| Compound | Space group | Case | Method | Remark | Result |
|---|---|---|---|---|---|
| Co4KLa8Pt | P4/nbm | - | ML-DFT (r2SCAN) | - | Weiss temperature 115 K |
| Cr8Ru | I4/mmm | - | ML-DFT (r2SCAN) | - | ρλ along the worst axis 39.9 ×10⁻¹⁶ Ω m² |
| La2O10PtTe2 | P21/c | antisite Pt on the Te sublattice, in the growth that favours it most | ML-r2SCAN+rVV10 with HSE06 band edges | further charges may be stable | formation energy (charge -1, Fermi level at VBM) 4.09 eV |
| amorphous Te52Ti48 oxynitride with 23% N | - | - | ML-r2SCAN with HSE06's shift | a learned potential made the glass; this method failed a lab check | RI at 633 nm 2.430 |
| Sc21Ta3Nb7ReGe16 | R-3m | - | ML-DFT (r2SCAN) | - | largest site-resolved magnetic moment 0.342 μB |
| Sc6Ir5Sn | Immm | - | ML-DFT (r2SCAN) | - | absorptive part of the interband relative permittivity at 1.5 eV 20.1 |
| AlN (aluminium nitride) | P63mc | Al-site Be | ML-r2SCAN, against HSE06's band edges | - | depth of the deepest CTL from the closest band edge 1.33 eV |
| La2CaZrAs4 | P2/m | - | ML-r2SCAN+rVV10 | - | longitudinal elastic wave velocity (v_l) 4.95 km/s |
| C3Co | R-3m | - | ML-DFT (r2SCAN) | - | percentage of solar radiation absorbed by an opaque slab 56.0 % |
| CaRu12Si20Sr7 | Ibam | - | ML-DFT (r2SCAN) | - | bandwidth of hyperbolic dispersion 0.000 eV |
| CsMo3S3 | P63/m | - | ML-DFT (r2SCAN) | - | λ at the reflectance dip 507 nm |
| Mg4SiB2As | I4/mmm | - | ML-DFT (r2SCAN) | - | absorption cross section per particle volume (C_abs/V) for a small sphere immersed in water, 400 to 700 nm 14.8 μm²/μm³ |